{"compound": "monoclinic GdCo4Cu4Rh3O16", "space_group": "P2/m", "method": "ML-r²SCAN, quasi-harmonic to first order", "direction-averaged linear expansion coefficient α_L(300 K) computed with the r2SCAN functional [×10⁻⁶ K⁻¹]": 6.8}
{"compound": "tetragonal Ti2VAuN", "space_group": "P4/mmm", "method": "ML-r²SCAN, quasi-harmonic to first order", "direction-averaged linear expansion coefficient α_L(300 K) computed with the r2SCAN functional [×10⁻⁶ K⁻¹]": 7.1}
{"compound": "cubic Pt5Sn", "space_group": "F-43m", "method": "ML-r²SCAN, quasi-harmonic to first order", "direction-averaged linear expansion coefficient α_L(300 K) computed with the r2SCAN functional [×10⁻⁶ K⁻¹]": 11.3}
{"compound": "monoclinic Mn2NiPd8", "space_group": "C2/m", "method": "ML-r²SCAN, quasi-harmonic to first order", "direction-averaged linear expansion coefficient α_L(300 K) computed with the r2SCAN functional [×10⁻⁶ K⁻¹]": 12.9}